Machine-learning estimates, not calculations

Task: estimate the surrogate HSE06 result for the nearest-neighbour pair of the Te_O substitutional defect and one Re atom in place of a host Hf atom in monoclinic HfO2 in P21/c.
Answer: binding energy in the neutral charge state 1.06 eV

Q: What does ML-predicted HSE06 give for a nearest-neighbor pair of Zr substituting for Ge and Fe in place of one Ge atom in α-quartz GeO2 in P3121?
A: The complex binding energy for total charge +1 is 0.39 eV.

Task: estimate the surrogate HSE06 result for a nearest-neighbor pair of O replacing a Se atom and Na replacing a W atom in 2H-WSe2 in P63/mmc.
Answer: binding energy of the complex formed via Na_W(-3) + O_Se(0) → Na_W–O_Se(-3) 0.91 eV

Task: estimate the surrogate HSE06 result for a nearest-neighbor pair of B substituting for C and substitutional As on the C sublattice in 3C-SiC in F-43m (remark: shallow levels aren't counted).
Answer: +1/0 thermodynamic level (from VBM) 0.48 eV

Q: What does surrogate HSE06 give for Cl substituting for As in the first coordination shell of substitutional S on the As site in zinc-blende GaAs in F-43m?
A: The binding energy associated with Cl_As(0) + S_As(+1) → Cl_As–S_As(+1) is 0.34 eV.

Q: What does ML-predicted r2SCAN give for vacancy-assisted Cl on N sites (with V_N) in the +3 charge state in BN in P63/mmc (hexagonal)?
A: The migration barrier is 5.13 eV.

Q: What does ML-estimated HSE06 give for the nearest-neighbour pair of F occupying one O site and one Ba atom in place of a host La atom in rhombohedral LaAlO3 in R-3c?
A: The complex binding energy for total charge 0 is 0.26 eV.

Q: What does ML-estimated HSE06 give for a vacant O site and an interstitial Na atom side by side in rutile TiO2 (remark: shallow levels aren't counted)?
A: The transition level for +3/+1 relative to the VBM is 3.03 eV.

Q: What does surrogate HSE06 give for interstitially diffusing Fe in charge state +3 in ZnTe (zinc-blende)?
A: The energy barrier for diffusion (excluding formation) is 0.82 eV.

Task: estimate the ML-estimated HSE06 result for Hf at a site normally held by Si paired with a single B atom replacing Si at nearest-neighbour distance in α-quartz SiO2 in P3221.
Answer: complex binding energy, B_Si(+1) + Hf_Si(0) → B_Si–Hf_Si(+1) 0.59 eV

Task: estimate the surrogate HSE06 result for Fe substituting for Ti beside Fe on the Ti site in tetragonal SrTiO3 in I4/mcm.
Answer: binding energy associated with Fe_Ti(+1) + Fe_Ti(+1) → Fe_Ti–Fe_Ti(+2) 0.05 eV

Task: estimate the ML-predicted hybrid DFT (HSE06) result for a pair made of a Cd-for-Ge substitution and the vanadium interstitial in zinc-blende Si0.5Ge0.5 (ordered mixed crystal).
Answer: association energy ((Cd_Ge-vanadium_i) (q = +1) from Cd_Ge (q = -1) + vanadium_i (q = +2), energy cost of separating the pair) 1.47 eV

Task: estimate the ML-estimated r2SCAN result for W migration by the interstitial mechanism in Sc2O3 in Ia-3 (bixbyite, charge 0).
Answer: migration barrier 2.28 eV

Task: estimate the ML-HSE06 result for a nearest-neighbor pair of sulfur replacing an oxygen atom and magnesium on the lanthanum site in hexagonal La2O3 in P-3m1 (remark: shallow levels aren't counted).
Answer: (+5/+3) level measured from the valence band maximum 1.37 eV

Q: What does surrogate HSE06 give for a Cl_O substitution paired with germanium substituting for aluminum in α-Al2O3?
A: The binding energy (positive if they attract) (Cl_O(+1) + Ge_Al(-1) → Cl_O–Ge_Al(0)) is 1.02 eV.

Task: estimate the estimated HSE06 result for the +1 state of Co(i) in rhombohedral LiTaO3.
Answer: migration barrier 1.23 eV